NdOBr (neodymium oxybromide) (space group P4/nmm); ML-r2SCAN meta-GGA; optical dielectric constant 4.16
Mg6O8Ti (space group Fm-3m); ML-r2SCAN meta-GGA; optical dielectric constant 3.28
CuTe2Cl (space group Cmce); ML-r2SCAN meta-GGA; electronic contribution to the dielectric constant from r2SCAN 10.4
Ca8Mo15O32Te (space group P1); ML-HSE06, on the structure from r2SCAN+U; optical dielectric constant 4.82
Ba13Cu11F12O18 (space group Pnma); ML-HSE06 hybrid DFT; optical dielectric constant 3.63
LiMnO4Ti (space group P-1); ML-r2SCAN meta-GGA; optical dielectric constant 5.16
F49Fe7V2Zn14 (space group R3); ML-r2SCAN+U and HSE06; optical dielectric constant 2.40
SrCuAlS3 (space group P21); ML-HSE06 hybrid DFT; optical dielectric constant 4.85